# Output of a DFT surrogate for known or invented materials (not calculations)

gamma-Mg$_2$SiO$_4$ by ML-r2SCAN => static dielectric constant 7.6